Values estimated by a neural network for materials that may not exist:

According to ML-r2SCAN meta-GGA, IrZr4N2 (Cmcm) has an E_f of -1.44 eV per atom.